Note: every value here is a machine-learned estimate of the named method's result; none was calculated or measured. Some random noise has been added.

ML-hybrid DFT (HSE06) | a vacancy of S next to P on S's site in zinc-blende ZnS (F-43m) | binding energy (positive if they attract) (between neutral defects) | 2.8 eV
As for a vacancy of Ga next to Ti on Ga's site in β-Ga2O3 (C2/m), the binding energy (positive if they attract) (between neutral defects) with ML-hybrid DFT (HSE06) comes out at 3.3 eV.
With ML-hybrid DFT (HSE06), the binding energy of the complex for neutral defects (positive if bound) for the Cr-F pair (Cr_i–F_i) in cuprite dicopper oxide is about 3.06 eV.
The ML-hybrid DFT (HSE06) number for the binding energy (positive if they attract) (between neutral defects) of a vacancy of N next to interstitial Al in Si2N2O (Cmc21) is about 3.5 eV.
For Ca_C–Au_C in diamond (carbon), we find the ML-hybrid DFT (HSE06) association energy (energy released on pairing) for neutral pair from neutral constituents to be 3.1 eV.
In the ML-hybrid DFT (HSE06) description of the first-neighbour pair formed by an adsorbed Nb atom and the F adatom in single-layer WSe2, the pair stabilization energy (energy saved by combining two neutral defects into a neutral complex) is 4.1 eV.
For the complex formed by interstitial O and a substitutional Sb impurity at the O site in rhombohedral lanthanum aluminium oxide, ML-hybrid DFT (HSE06) gives the complex binding energy (neutral defects, positive = bound) as 3.0 eV.
Q: What is the ML-hybrid DFT (HSE06) binding energy (neutral defects, isolated defects minus complex) for a complex of O-site H and interstitial vanadium in ZrSiO$_{4}$ (#141)? A: 1.7 eV.
Note that the ML-hybrid DFT (HSE06) binding energy (positive if they attract) (between neutral defects) for the zinc-zirconium pair (Zn$_{\mathrm{Zr}}$–Zr$_{\mathrm{i}}$) in zircon (ZrSiO$_4$) is about 8.98 eV.
For a S–Bi defect pair (S_i–Bi_Cd) in cadmium(II) telluride, we find the ML-hybrid DFT (HSE06) Eb for neutral defects (energy released on pairing) to be 1.42 eV.
Result for a copper monovacancy paired with interstitial gold ($\mathrm{V_{Cu}}$–$\mathrm{Au_{i}}$) in cuprite Cu$_{2}$O, ML-hybrid DFT (HSE06) level, binding energy (positive if they attract) (between neutral defects): 2.67 eV.
For a system consisting of Pt on Ga's site next to interstitial Ag in zinc-blende GaP (F-43m), the ML-hybrid DFT (HSE06) association energy for neutral defects (> 0 is attractive) is 0.8 eV.
For the pair binding energy (neutral charge states, negative if unbound) for P occupying one Mo site immediately neighbouring Co substituting for Te in single-layer MoTe2, the ML-hybrid DFT (HSE06) value is 1.5 eV.
With the ML-hybrid DFT (HSE06) functional, the pairing energy (neutral defects, energy cost of separating the pair) for the vanadium interstitial paired with As at the O position in hafnon (hafnium orthosilicate) works out to 5.32 eV.
The ML-hybrid DFT (HSE06) result for the defect-pair binding energy of the 1NN complex of Br substituting for Se with the V_Se defect in single-layer MoSe2 (remark: all defects neutral) is about 1.0 eV.
[ML-hybrid DFT (HSE06)] The pairing energy (isolated defects minus complex) for neutral defects for the Pd-As pair (PdW–AsS) in tungstenite (tungsten disulfide) (P6₃/mmc) is about 0.4 eV.
